formula, space group, system, theory, remark, result
film of HfSi2 on 3C-SiC(001), -, -, ML-r2SCAN, -, interface energy 2.11 J m-2
single-layer MoSSe (S side down) on a Sc(0001) electrode, -, -, ML-r2SCAN+rVV10 with HSE06 band edges, this method failed a lab check, electron Schottky barrier 0.64 eV
CsRbBe2As2(010) surface, No. 8, -, ML-r2SCAN+rVV10, -, ionization potential (IP) 2.82 eV
interface of InAs with GaP1−xSbx (x = 0.625) on InP(110), -, -, ML-HSE06 with spin–orbit coupling, this method failed a lab check, VBO (InAs relative to GaP0.375Sb0.625) -0.20 eV
film of Sc on Ge(111), -, -, ML-r2SCAN, -, interface energy -3.30 J m-2
Hf6Ti2N9, Immm, (011) surface, ML-r2SCAN, -, surface energy γ 1.86 J m-2
SiO2(101) (P41212)/X1-La2SiO5(10-1) interface, -, -, ML-r2SCAN+rVV10 with HSE06 band edges, -, VBO (SiO2 relative to La2SiO5) -1.52 eV
CaK2O4, No. 53, -, ML-r2SCAN, -, static εr 8.2
YZn12 on H-terminated diamond(111), -, -, ML-r2SCAN with HSE06 band edges, this method failed a lab check, electron Schottky barrier 4.73 eV
Sc2HfN3(112) surface, No. 139, -, ML-r2SCAN+rVV10, -, workfunction 2.14 eV
"melt-quenched amorphous CaO–ZrO2–Al2O3 (49.2 mol% CaO, 39.1 mol% ZrO2, 11.7 mol% Al2O3)", -, -, ML-r2SCAN, a learned potential made the glass, static dielectric constant 15.4
film of LuSi on AlGaN2(10-10), -, -, ML-r2SCAN with HSE06 band edges, this method failed a lab check, electron Schottky barrier 1.76 eV
Sb2MgTe4, No. 166, -, ML-r2SCAN+rVV10, -, electron band mass 0.220 m0
CoCaSb2O7, No. 14, -, ML-r2SCAN+U, -, electron band mass 0.37 m0
Ir(111) on a MgWO4(−111) substrate, -, -, ML-r2SCAN+rVV10 with HSE06 band edges, -, electron Schottky barrier 1.30 eV
YZn7In7Ag8S23, No. 9, -, ML-r2SCAN, -, effective mass of holes 1.48 m0
Rb3BrF2, No. 71, -, ML-r2SCAN+rVV10, -, predicted Eg 5.13 eV
Rh(111) on a BeAl2O4(101) substrate, -, -, ML-r2SCAN+rVV10, this method failed a lab check, interface separation energy 1.41 J m-2
Hg0.625Cd0.375S/Al0.125Ga0.875As0.5625P0.4375 on GaAs(001), -, -, ML-HSE06 with spin–orbit coupling, this method failed a lab check, CBO (Al0.125Ga0.875As0.5625P0.4375 relative to Hg0.625Cd0.375S) 1.40 eV
TiGeAs, Fdd2, (010) surface, ML-r2SCAN, -, workfunction 4.45 eV
GaMgAlZn3, P3m1, (0001) surface, an ML model of the study of adsorption in HSE06+D4 (starting from r2SCAN+rVV10's structures), -, adsorption energy E_ads of CO calculated using HSE06 with the D4 dispersion correction -0.43 eV
interface of Hg0.1875Zn0.625Cd0.1875S0.4375Se0.5625 with Zn0.125Cd0.25Mg0.625S on GaAs(001), -, -, ML-HSE06 with spin–orbit coupling, this method failed a lab check, CBO (Zn0.125Cd0.25Mg0.625S relative to Hg0.1875Zn0.625Cd0.1875S0.4375Se0.5625) 0.73 eV
Rh solute in Ta at 800 K, -, -, ML-r2SCAN, -, ΔG_seg (bulk → GB) -0.59 eV
interface of Al0.125Ga0.875As0.375P0.625 with AlxGa1−xP (x = 0.25) on AlP0.8125Sb0.1875(001), -, -, ML-HSE06 with spin–orbit coupling, this method failed a lab check, CBO (Al0.25Ga0.75P relative to Al0.125Ga0.875As0.375P0.625) -0.23 eV
"cubic NdSe(100) on a fcc Al(111) substrate, coincidence cell 2", -, -, ML-r2SCAN+rVV10, this method failed a lab check, work of separation per unit area 1.22 J m-2
Mg2Ge2As3P, No. 5, temperature: 300, ML-r2SCAN, -, "average LTC at room temperature excluding isotope scattering, from r2SCAN Boltzmann transport calculations 15.0 W/(m·K)"
nickel diantimonide(100) surface, No. 205, -, ML-RPBE, -, *OOH adsorption energy ΔE from RPBE 3.86 eV
ZrIr2Pt, P4/mmm, (111) surface, ML-r2SCAN, -, surface energy γ 2.50 J m-2
SrRu2O8(110) surface, No. 12, -, ML-r2SCAN, -, surface energy γ 0.17 J m-2
fcc Cu(111) on a trigonal BaMg2As2(0001) substrate, -, -, ML-r2SCAN+rVV10, this method failed a lab check, work of separation per unit area 1.45 J m-2
PbBiBS4(10-1) surface, No. 4, -, ML-r2SCAN+rVV10, -, surface energy γ 0.31 J m-2
cubic SrSe(100) on an orthorhombic Te2SO7(010) substrate, -, -, ML-r2SCAN+rVV10, this method failed a lab check, work of separation per unit area 0.20 J m-2